{"compound": "In0.4375Al0.5Ga0.0625P/GaP grown on Al0.8125Ga0.1875As(001)", "method": "ML-HSE06 + SOC", "remark": "this method failed a lab check", "electron barrier from In0.4375Al0.5Ga0.0625P into GaP [eV]": -0.10}
{"compound": "In0.625Ga0.375As0.5625P0.4375/In0.125Al0.5625Ga0.3125As0.375Sb0.625 on GaAs(110)", "method": "ML-HSE06 + SOC", "remark": "this method failed a lab check", "electron barrier from In0.625Ga0.375As0.5625P0.4375 into In0.125Al0.5625Ga0.3125As0.375Sb0.625 [eV]": 0.24}
{"compound": "In0.625Ga0.375As0.5625P0.4375/CdS grown on InP(001)", "method": "ML-HSE06 + SOC", "remark": "this method failed a lab check", "electron barrier from In0.625Ga0.375As0.5625P0.4375 into CdS [eV]": -0.05}
{"compound": "In0.4375Ga0.5625As0.375Sb0.625/AlSb0.875As0.125 grown on InAs(001)", "method": "ML-HSE06 + SOC", "remark": "this method failed a lab check", "electron barrier from In0.4375Ga0.5625As0.375Sb0.625 into AlAs0.125Sb0.875 [eV]": 0.84}